| Crystal | Space group | Theory | Electronic permittivity |
|---|---|---|---|
| LaRhFeO6 | P1 | ML-DFT-HSE06 | 7.30 |
| BaMgZnGa2N4 | Cm | ML-DFT-r2SCAN | 6.05 |